Task: estimate the ML-DFT (r2SCAN) result for AsPd72Si23 (P1).
Answer: volume 14.3 Å³/atom

Q: What does ML-DFT (r2SCAN) give for CaSb2O6 (calcium metaantimonate) (P312)?
A: The volume is 13.4 Å³/atom.